Estimated by a model fitted to DFT

crystal; method; remark; interfacial work of separation [J/m2]
Fm-3m CdF2(110) on Pnma GeSe(001); ML-r²SCAN+rVV10; -; 0.41
TiO2(101) [I4_1/amd] on rhombohedral NaLuS2(0001); ML-r²SCAN+rVV10; -; 0.48
cubic FeCo(110) on antifluorite Ir2P(110); ML-r²SCAN+rVV10; -; 4.52
P63/mmc Ti2InN(0001) on I4/mcm Ta2Si(101); ML-r²SCAN+rVV10; -; 4.25
cubic La(111) on ZrSi2-type HfGe2(010); ML-r²SCAN+rVV10; -; 3.07
hexagonal Mo2GaC(0001) on rhombohedral Al2O3(0001); ML-r²SCAN+rVV10; this method failed a lab check: work of separation; 1.69
Pt(111) on Ti-ended Ti5Si3(0001) (Mn5Si3 structure); ML-r²SCAN+rVV10; this method has passed no lab check, and failed one on pairs that react; 5.46
I-42d CuInSe2(101) on Fddd BaAu2P4(001); ML-r²SCAN+rVV10; -; 0.71